Output of a DFT surrogate for real and hypothetical materials (not first-principles results)

- non-crystalline Si0.51Al0.39Ge0.1Ox: ML-r²SCAN with HSE06's shift (remark: a learned potential made the glass; this method failed a lab check) estimated Tauc gap energy E_T 5.57 eV
- K3AuO4 in P21/c, (110) surface: ML-r²SCAN valence band maximum below the vacuum level 3.34 eV
- Ag2AuIrS4 in Pbam, sulfur self-interstitial, in the growth that favours it most: ML-r²SCAN+rVV10 with HSE06 band edges (remark: further charges may be stable) formation energy ΔE_f with the Fermi level at the center of the bandgap 1.73 eV
- crystalline TaWN2 on amorphous HfO2 with 4.5 O/nm² between them: ML-r²SCAN (remark: a learned potential made the glass; this method failed a lab check) effective workfunction Φ_eff 4.66 eV
- amorphous Ga35Zn29Si23W13 oxide: ML-r²SCAN with HSE06's shift (remark: a learned potential made the glass; this method failed a lab check) estimated Tauc gap energy E_T 4.29 eV
- Sn3W/amorphous alumina: ML-r²SCAN (remark: a learned potential made the glass) work of separation W_sep without relaxation 0.40 J/m²
- CsRhUS3 in Cmcm: ML-r²SCAN+rVV10 bulk modulus B_0 43.1 GPa
- cubic beryllium telluride (110) covered by hexagonal ThIr5 (11-21): ML-r²SCAN+rVV10 with HSE06 band edges (remark: this method failed a lab check) n-type Schottky barrier 1.40 eV
- C10H16Cl2N2O4 in P2_1/c: ML-HSE estimated band gap 4.72 eV
- tetragonal Sr2Nb5O9 (001)/orthorhombic dicalcium stannide (100) interface: ML-r²SCAN+rVV10 (remark: this method failed a lab check) ideal work of separation 1.57 J/m²
- Ba2TiHf2O8 in P4bm, oxygen self-interstitial, in the growth that favours it most: ML-r²SCAN with HSE06 band edges (remark: further charges may be stable) formation energy ΔE_f with the Fermi level at the center of the bandgap 1.25 eV
- YMgSc3Se7 in Cmcm: ML-r²SCAN average electron effective mass 0.79 m_e
- MgCdGe2As4 in I-4, interstitial hydrogen atom: an ML model of the study of a defect (r²SCAN+rVV10, against HSE06's band edges) (remark: further charges may be stable) formation energy of the defect with the Fermi level at mid-gap, under growth conditions that favour it 1.49 eV
- tetragonal InGaAs2 (001) [zincblende (100)]/tetragonal copper zinc germanium sulfide (110) stack: ML-r²SCAN+rVV10 with HSE06 band edges VBO (film relative to the substrate) 0.88 eV
- non-crystalline TiSiSnOx (Ti:Si:Sn = 59:25:16): ML-r²SCAN+rVV10 (remark: a learned potential made the glass) modulus of elasticity 98 GPa
- non-crystalline Ge0.44Ta0.32Sc0.2La0.04Ox: ML-r²SCAN (remark: a learned potential made the glass) form. energy -2.73 eV per atom
- YCd3Ag2Pd15Pt2 in I4/mmm: ML-r²SCAN plasma frequency ω_p 3.70 eV
- palladium diarsenide/AlGaAs2 (001): ML-r²SCAN with HSE06 band edges (remark: this method failed a lab check) n-type Schottky barrier 1.15 eV
- non-crystalline S0.74Ge0.26: ML-HSE (remark: a learned potential made the glass) estimated E_gap (excl. tail states) 3.18 eV
- tin (100) on top of magnesium fluoride (110): ML-r²SCAN+rVV10 (remark: this method failed a lab check) ideal work of separation 0.37 J/m²
- Ca4CuO5 in C2/m: ML-r²SCAN E_form -2.69 eV per atom
- LiNb8O14 in Pbam, neutral vacancy on the oxygen sublattice, O-rich: ML-r²SCAN formation energy E_f 5.12 eV
- P-3m1 MgAl2C2(0001) on P63/mmc SrAgP(10-12), fit 2: ML-r²SCAN+rVV10 (remark: this method failed a lab check) ideal work of separation 1.02 J/m²
- cubic hafnium oxide (111) covered by cubic cobalt disilicide (110): ML-r²SCAN+rVV10 with HSE06 band edges (remark: this method failed a lab check) n-type Schottky barrier 1.77 eV